These calculated values have been blurred a little, so none is exact

{"formula": "polar orthorhombic hafnia", "case": "interstitial Mg (Mg_{i}) diffusion, +2 charge state", "xc": "approximate DFT (r2SCAN)", "migration barrier (along [0 0 1]) [eV]": 2.27}